# Properties predicted by machine learning for materials that may not exist (not calculations)

ML-DFT-r2SCAN predicts that tetragonal Nb₃GaNi₁₂Pt₄ (I4/mmm) has a predicted fundamental gap including spin–orbit effects of 0.00 eV.